Estimated by a model fitted to DFT

Crystal  Space group  Case  Theory  Migration barrier [eV]
GaN  -  vacancy-mediated W diffusion on the Ga sublattice, 2- charge state  ML-hybrid DFT (HSE06)  2.69
zircon-type HfSiO4  -  Ag interstitial migration, 2+ charge state  ML-DFT (r2SCAN)  0.29
Al2O3  R-3c  Re migration by the vacancy mechanism, corundum, on Al's site, paired with a vacancy of Al, charge +1  surrogate DFT (r2SCAN)  3.18
anatase TiO2  -  vacancy-mediated Ni diffusion on the Ti sublattice, 2+ charge state  ML-predicted DFT (r2SCAN)  2.53